Surrogate-model predictions

Q: What does ML-predicted DFT-HSE06 give for a pair made of beryllium replacing hafnium and cadmium replacing hafnium (BeHf–CdHf) in polar orthorhombic HfO2 (Pca21, #29) (remark: shallow levels aren't counted)?
A: The ε(−/0) − Ev is 1.3 eV.

Q: What does estimated DFT-HSE06 give for a pair made of magnesium replacing aluminum and strontium replacing aluminum (MgAl–SrAl) in corundum (Al2O3)?
A: The binding energy Eb for (Mg_{Al}–Sr_{Al})^{•} formed from Mg_{Al}^{×} + Sr_{Al}^{•} (positive = bound) is 0.97 eV.